Lu$_{10}$HfNb$_{7}$C(0001) surface in R$\bar{3}$m / ML-r²SCAN / WF 3.2 eV